Estimated by a model fitted to DFT

HfO₂ (hafnium oxide) (space group P2₁/c), arsenic diffusing interstitially, monoclinic, q = +5 by ML-predicted r2SCAN meta-GGA => migration barrier 2.83 eV
InGaAs₂ (space group P4̄m2), barium diffusing interstitially, ordered zinc-blende, q = +2 by ML-predicted r2SCAN meta-GGA => migration barrier 1.19 eV
MgO (magnesium oxide) (space group Fm3̄m), bromine diffusing interstitially, rock-salt, q = +3 by estimated HSE06 hybrid DFT => migration barrier 2.25 eV
SnO₂ (tin dioxide) (space group P4₂/mnm), germanium diffusing interstitially, rutile, q = +2 by ML-predicted r2SCAN meta-GGA => migration barrier 1.05 eV
Ge (germanium) (space group Fd3̄m), migration of the Cd(Ge)–Vac(Ge) pair, diamond-cubic, q = -2 by surrogate r2SCAN meta-GGA => migration barrier 1.19 eV
Al₂O₃ (alumina) (space group R3̄c), zirconium diffusing interstitially, corundum, q = 0 by ML-HSE06 hybrid DFT => migration barrier 2.24 eV
Si (silicon) (space group Fd3̄m), migration of the Zr(Si)–Vac(Si) pair, diamond-cubic, q = -1 by ML-r2SCAN meta-GGA => migration barrier 2.22 eV
Y₂O₃ (yttrium oxide) (space group Ia3̄), boron diffusing interstitially, bixbyite, q = +3 by ML-estimated r2SCAN meta-GGA => migration barrier 2.02 eV
ZrO₂ (zirconia) (space group P4₂/nmc), indium diffusing interstitially, tetragonal, q = +1 by surrogate HSE06 hybrid DFT => migration barrier 1.41 eV
LiTaO₃ (lithium tantalate) (space group R3c), iodine diffusing interstitially, rhombohedral, q = +1 by ML-r2SCAN meta-GGA => migration barrier 1.13 eV
HfSiO₄ (hafnium silicate) (space group I4₁/amd), migration of the P(O)–Vac(O) pair, zircon-type, q = +1 by ML-predicted r2SCAN meta-GGA => migration barrier 2.48 eV
SiO2 (space group P3221), vanadium migration by the interstitial mechanism, α-quartz, charge +1 by ML-estimated r2SCAN meta-GGA => migration barrier 0.72 eV
GaN (gallium nitride) (space group P6₃mc), iodine diffusing interstitially, wurtzite, q = +1 by ML-r2SCAN meta-GGA => migration barrier 1.22 eV
InP (indium phosphide) (space group F4̄3m), potassium diffusing interstitially, zinc-blende, q = +1 by ML-r2SCAN meta-GGA => migration barrier 1.18 eV
Ga2O3 (space group C2/m), Ni migration by the interstitial mechanism, β-phase, charge 0 by ML-r2SCAN meta-GGA => migration barrier 0.36 eV
SrTiO₃ (strontium titanate) (space group I4/mcm), fluorine diffusing interstitially, tetragonal, q = -1 by ML-estimated HSE06 hybrid DFT => migration barrier 0.85 eV
CaF₂ (calcium fluoride) (space group Fm3̄m), tantalum diffusing interstitially, fluorite-type, q = +2 by ML-predicted HSE06 hybrid DFT => migration barrier 2.45 eV
TiO₂ (titanium dioxide) (space group I4₁/amd), fluorine diffusing interstitially, anatase, q = -1 by ML-estimated r2SCAN meta-GGA => migration barrier 0.54 eV
ZnS (zinc sulfide) (space group F4̄3m), beryllium diffusing interstitially, zinc-blende, q = +2 by ML-estimated r2SCAN meta-GGA => migration barrier 0.78 eV
Cu2O (space group Pn-3m), Ni migration by the interstitial mechanism, cuprite, charge +2 by ML-r2SCAN meta-GGA => migration barrier 0.73 eV